| formula | symmetry | case | theory | remark | result |
|---|---|---|---|---|---|
| Ag2ZrS3 | C2/m, No. 12 | (20-1) slab | ML-r²SCAN+rVV10 | - | ionization energy 5.80 eV |
| ScRu on InAlAs2(110) | - | - | ML-r2SCAN meta-GGA | - | specific interfacial energy -0.42 J/m² |
| tetragonal CuBS2 (101) grown on tetragonal SrO2 (001) | - | - | ML-r²SCAN+rVV10 | this method failed a lab check | work of interfacial separation 0.59 J/m² |
| Hf7HgTe2C2S | P4mm, No. 99 | - | ML-r2SCAN meta-GGA | - | ΔH_f -0.88 eV atom⁻¹ |
| amorphous Si91N9 oxynitride with 26% N | - | - | ML-r²SCAN+rVV10 | a learned potential made the glass | formation energy -2.29 eV atom⁻¹ |
| amorphous germanium-antimony-selenium (9 at.% Ge, 31 at.% Sb and 60 at.% Se) | - | - | ML-r²SCAN+rVV10 | a learned potential made the glass | mass density (ρ) 4.96 g/cm³ |
| NpIrO4 | P2/c, No. 13 | - | ML-r²SCAN+U, with HSE06's ε∞ | - | low-frequency dielectric constant 18.5 |
| Ag4As | P2_13, No. 198 | - | ML-r²SCAN, quasi-harmonic to first order | - | r2SCAN-calculated average linear thermal expansivity at T = 300 K 21.8 ×10⁻⁶ K⁻¹ |
| orthorhombic Sb2Se3 (100) grown on rhombohedral Al4C3 (0001) | - | - | ML-r²SCAN+rVV10 | this method failed a lab check | work of interfacial separation 0.33 J/m² |
| CaBN2H | Pbcm, No. 57 | - | ML-r2SCAN meta-GGA | - | low-frequency dielectric constant 10.3 |
| Sr2AlGeSb | P2_1/m, No. 11 | V_Sb | ML-r²SCAN+rVV10 with HSE06 band edges | further charges may be stable | charge-state transition level (+1/0) referenced to the VBM 0.48 eV |
| Pm-3m BaMoO3(110) on C2/m HgCdO2(100) | - | - | ML-r²SCAN+rVV10 with HSE06 band edges | this method failed a lab check | n-type barrier height -0.12 eV |